Estimates from a network trained on simulations for known or invented materials

C2/m CuAl(11-2) on R-3m B(11-20)
functional: ML-r2SCAN+rVV10
remark: this method failed a lab check
interface separation energy: 2.9 J m⁻²

PbZnO3 in #148, neutral Zn vacancy, Zn-rich chemical potentials
functional: ML-DFT-r2SCAN
ΔEf: 6.2 eV

GdTlS2 in #166
functional: ML-r2SCAN+rVV10 and PBEsol
total (electronic + ionic) dielectric constant: 23

β-In0.25Ga1.75O3/β-Al0.25In0.25Ga1.5O3 on β-Al0.5Ga1.5O3(010)
functional: an ML model of a dielectric-dependent hybrid + spin-orbit coupling
remark: this method failed a lab check
CBO (β-Al0.25In0.25Ga1.5O3 − β-In0.25Ga1.75O3): 0.2 eV

La4Co3RuSi4 in P-4m2, (001) surface
functional: ML-DFT-r2SCAN
workfunction: 2.3 eV

Sc18Si7Ni6Pt6 in #123
functional: ML-DFT-r2SCAN
predicted band gap Eg: 0.0 eV

W2Mn3ZrHf6 in #157, (0001) facet
functional: ML-DFT-r2SCAN
Ead of H using r²SCAN: -1.1 eV

Hg2Ra9S9 in #139
functional: ML-r2SCAN+rVV10
predicted band gap Eg: 1.5 eV

Ho4CuNiO8 in P2, O migration by the vacancy mechanism, charge: -2, path: the easiest
functional: ML-HSE06 on a learned potential's paths
Em: 0.7 eV

V2MnMg7O10 in #12, (100) facet, from the bulk band edges
functional: ML-DFT-HSE06
ionization energy: 3.0 eV

InSc3C in #221, Sc_i migration, path: the easiest
functional: ML-r2SCAN on a learned potential's paths
Em: 0.8 eV

Pt3Sn(111) on LaPO4(010) (monazite structure)
functional: ML-r2SCAN+rVV10
remark: this method failed a lab check
work of interfacial separation per unit area: 0.6 J m⁻²

NiFeRhO4 in Imma, at 300 K
functional: ML-r2SCAN+U
κ_lat without phonon-isotope scattering: 36 W/(m·K)

Sr2Zn2La in #129, (112) facet
functional: ML-r2SCAN+rVV10
workfunction: 2.8 eV

W15Bi3Sc2Zr11N2 in #193, (10-11) facet
functional: ML-DFT-r2SCAN
surface energy γ: 2.2 J m⁻²

AlZnAu in #25, (010) facet
functional: ML-DFT-r2SCAN
workfunction: 4.5 eV

Ca2H3B5O11 in R-3
functional: ML-DFT-HSE06
predicted band gap Eg: 7.4 eV

amorphous As53Te40Se7 (at.%)
functional: an ML model of a learned potential
mass density (ρ): 5.1 g/cm3

Mo3Ir deposited on a-HfSiO4, with 7 O/nm² at the interface
functional: ML-DFT-r2SCAN
remark: a learned potential made the glass; this method failed a lab check
effective metal work function: 5.0 eV

amorphous Ge29Te34Se6S31 (at.%)
functional: ML-r2SCAN+rVV10
remark: a learned potential made the glass
mass density (ρ): 4.2 g/cm3

Pb6Cr2O10 in #87
functional: ML-DFT-r2SCAN
bulk modulus: 37 GPa

Ruddlesden-Popper Pb3Ba4O10, (100) facet, from the bulk band edges
functional: ML-DFT-HSE06
ionization energy: 5.4 eV

TbN in #225
functional: ML-DFT-HSE06
ε_inf: 10

P63mc InN (10-10)/P-3m1 MgBe2N2 (0001) interface
functional: ML-r2SCAN+rVV10 with HSE06 band edges
VBO (InN − MgBe2N2): -0.1 eV